Tl(0001)/RuGa2(010) Schottky contact | ML-r²SCAN+rVV10 with HSE06 band edges (remark: this method failed a lab check) | electron Schottky barrier: 0.84 eV
TiAl3(112)/Ba2HfS4(001) Schottky contact | ML-r²SCAN+rVV10 with HSE06 band edges (remark: this method failed a lab check) | electron Schottky barrier: -0.75 eV
Al(110)/ScPtSb(110) Schottky contact, coincidence cell 2 | ML-r²SCAN+rVV10 with HSE06 band edges (remark: this method failed a lab check) | electron Schottky barrier: 0.77 eV
DyH2(111)/AlN(11-20) Schottky contact | ML-r²SCAN+rVV10 with HSE06 band edges (remark: this method failed a lab check; 4f levels left out) | electron Schottky barrier: 2.20 eV
P6/mmm YSi2(10-11) on Pmn21 Ag3PS4(010) | ML-r²SCAN+rVV10 with HSE06 band edges (remark: this method failed a lab check) | electron Schottky barrier: 0.99 eV
Cr2AlC(0001)/SrBi2O4(100) Schottky contact | ML-r²SCAN+rVV10 with HSE06 band edges (remark: this method failed a lab check) | electron Schottky barrier: 0.67 eV
AuZn(110)/ferroelectric orthorhombic HfO2(100) Schottky contact | ML-r²SCAN+rVV10 with HSE06 band edges (remark: this method failed a lab check) | electron Schottky barrier: 1.72 eV
P4/nmm CuMnAs(100) on Fm-3m BaF2(111) | ML-r²SCAN+rVV10 with HSE06 band edges (remark: this method failed a lab check) | electron Schottky barrier: 2.63 eV
Na(111)/BaTi2O5(001) Schottky contact | ML-r²SCAN+rVV10 with HSE06 band edges (remark: this method failed a lab check) | electron Schottky barrier: 0.36 eV
hexagonal NbN(10-10)/Sr2TiO4(001) Schottky contact | ML-r²SCAN+rVV10 with HSE06 band edges (remark: this method failed a lab check) | electron Schottky barrier: 2.72 eV
Ti5Si4(101)/cubic HfO2(111) Schottky contact | ML-r²SCAN+rVV10 with HSE06 band edges (remark: this method failed a lab check) | electron Schottky barrier: 1.38 eV
ThN(100)/InSe(0001) [P6_3/mmc] Schottky contact, coincidence cell 2 | ML-r²SCAN+rVV10 with HSE06 band edges (remark: this method failed a lab check) | electron Schottky barrier: 0.45 eV